Predictions of a model fitted to DFT for known or invented materials:

When a hexagonal hafnium(0001) contact to monoclinic zirconium triselenide (001) is calculated with ML-r2SCAN+rVV10 with HSE06 band edges (remark: this method failed a lab check), the electron barrier is -0.09 eV.